Rough figures, taken from calculations and perturbed at random.

With exchange and correlation described by approximate r2SCAN+rVV10 with HSE06 band edges, the conduction band offset Ec(MoTe₂) − Ec(phosphorene) for a MoTe₂/phosphorene van der Waals heterostructure is about -0.18 eV.
Within approximate r2SCAN+rVV10 with HSE06 band edges, the conduction band offset Ec(GaSe) − Ec(MoTeS) for a GaSe/MoTeS van der Waals heterostructure comes to about 1.50 eV.
If approximate r2SCAN+rVV10 with HSE06 band edges is used for GaS on ZrS3, the resulting conduction band offset Ec(GaS) − Ec(ZrS₃) is 1.3 eV.
Based on approximate r2SCAN+rVV10 with HSE06 band edges, the conduction band offset Ec(MoSi₂N₄) − Ec(PbI₂) for a MoSi₂N₄/PbI₂ van der Waals heterostructure is estimated at about 1.01 eV.
For a Bi₂Te₂S/PtO₂ van der Waals heterostructure, approximate r2SCAN+rVV10 with HSE06 band edges gives the conduction band offset Ec(Bi₂Te₂S) − Ec(PtO₂) as about -0.1 eV.
For a system consisting of a BiOCl/ZnPS₃ van der Waals heterostructure, the approximate r2SCAN+rVV10 with HSE06 band edges conduction band offset Ec(BiOCl) − Ec(ZnPS₃) is -1.25 eV.
We consider a MgI₂/HfNCl van der Waals heterostructure, for which the approximate r2SCAN+rVV10 with HSE06 band edges conduction band offset Ec(MgI₂) − Ec(HfNCl) is 1.8 eV.
For a SnSe₂/MoS₂ van der Waals heterostructure, approximate r2SCAN+rVV10 with HSE06 band edges gives the conduction band offset Ec(SnSe₂) − Ec(MoS₂) as -0.50 eV.
For a BN/PdSe₂ van der Waals heterostructure, the conduction band offset Ec(BN) − Ec(PdSe₂) expected from approximate r2SCAN+rVV10 with HSE06 band edges is about 2.85 eV.
The value we adopt for the approximate r2SCAN+rVV10 with HSE06 band edges conduction band offset Ec(PtSe₂) − Ec(ZrNI) of a PtSe₂/ZrNI van der Waals heterostructure is about -0.16 eV.
For PbI2 on PtSSe, we find the approximate r2SCAN+rVV10 with HSE06 band edges conduction band offset Ec(PbI₂) − Ec(PtSSe) to be -0.21 eV.
Checked the approximate r2SCAN+rVV10 with HSE06 band edges conduction band offset Ec(WSeS) − Ec(phosphorene) for a WSeS/phosphorene van der Waals heterostructure and got about -0.49 eV.
The short answer is that the approximate r2SCAN+rVV10 with HSE06 band edges conduction band offset Ec(Mo₀.₂₅W₀.₇₅S₂) − Ec(MoTeS) for a W₀.₇₅Mo₀.₂₅S₂/MoTeS van der Waals heterostructure is about 1.19 eV.
